amorphous Si45Ta31Sc24 oxide
functional: ML-r2SCAN meta-GGA
remark: a learned potential made the glass
formation energy: -3.09 eV/atom

ZnGeO3 (R-3), Au interstitial
functional: an ML model of the study of a defect (r2SCAN, against HSE06's band edges)
remark: further charges may be stable
defect's formation energy in mid-gap, under the growth that favours it: 4.93 eV

Li2Pt2O7 (Fd-3m), neutral O-site vacancy, O-rich
functional: ML-r2SCAN meta-GGA
formation energy: 0.00 eV

PdCuSn2 (P21/m), neutral Cu-site vacancy, Cu-rich
functional: ML-r2SCAN meta-GGA
formation energy: 0.49 eV